A fitted model's guesses (not simulated directly)

Task: estimate the ML-DFT-r2SCAN result for the (310) surface of monoclinic Ni8 P2 Sc1 [C2/m].
Answer: adsorption energy of NH3 by r2SCAN -1.23 eV

Q: What does an ML model of the study of adsorption in HSE06+D4 (starting from r²SCAN's structures) give for the (100) surface of tetragonal K2 Ni1 O2 [I4/mmm]?
A: The adsorption energy of H by HSE06+D4 is -0.16 eV.

Task: estimate the ML model of the study of adsorption in HSE06+D4 (starting from r²SCAN's structures) result for the (010) surface of orthorhombic Al1 B1 O3 [Pna2_1].
Answer: adsorption energy of OH by HSE06+D4 1.23 eV

Task: estimate the ML-BEEF-vdW, on RPBE's structures result for the (100) surface of orthorhombic B1 V5 [Cmmm].
Answer: adsorption energy of H by BEEF-vdW -1.00 eV

Q: What does ML-RPBE give for the (010) surface of monoclinic B4 Mo1 Ni2 Zr3 [Cm]?
A: The adsorption energy of O by RPBE is -2.37 eV.

Q: What does an ML model of the study of adsorption in HSE06 (starting from r²SCAN's structures) give for the (001) surface of tetragonal Fe1 Re1 Ti2 [P4/mmm]?
A: The adsorption energy of CO by HSE06 is -3.40 eV.

Task: estimate the ML model of the study of adsorption in HSE06 (starting from r²SCAN+rVV10's structures) result for the (010) surface of monoclinic In1 O4 P1 [C2].
Answer: adsorption energy of H by HSE06 -0.05 eV

Q: What does ML-RPBE give for the (010) surface of La3Mg2Ga3 [Cmcm]?
A: The adsorption energy of C by RPBE is 2.08 eV.

Q: What does an ML model of the study of adsorption in HSE06 (starting from r²SCAN's structures) give for the (101) surface of tetragonal Fe1 Mn3 Ni12 [P4/mmm]?
A: The adsorption energy of H by HSE06 is -0.73 eV.

Task: estimate the ML model of the study of adsorption in HSE06 (starting from r²SCAN+rVV10's structures) result for the (111) surface of cubic Cd3 Hf1 Nb3 [Fd-3m].
Answer: adsorption energy of CO by HSE06 -3.02 eV

Q: What does ML-DFT-r2SCAN give for the (211) surface of cubic In1 Li2 Pt1 [F-43m]?
A: The adsorption energy of H by r2SCAN is -0.44 eV.

Task: estimate the ML-RPBE result for the (101) surface of tetragonal Hf1 Zn1 [P4/mmm].
Answer: adsorption energy of H by RPBE -0.81 eV

Task: estimate the ML-DFT-r2SCAN result for the (223) surface of monoclinic Ag4 Ga1 Y6 Zn1 [C2/m].
Answer: adsorption energy of NH3 by r2SCAN -1.10 eV

Q: What does ML-DFT-r2SCAN give for the (10-1) surface of monoclinic As2 N1 Ni2 Sr2 [C2/m]?
A: The adsorption energy of N by r2SCAN is 0.72 eV.

Task: estimate the ML-RPBE result for the (0001) surface of hexagonal Au1 C2 V3 [P6_3/mmc].
Answer: adsorption energy of CO by RPBE -1.43 eV

Q: What does an ML model of the study of adsorption in HSE06 (starting from r²SCAN+rVV10's structures) give for the (0001) surface of rhombohedral In1 Ni3 S2 Sn1 [R-3m]?
A: The adsorption energy of S by HSE06 is 0.14 eV.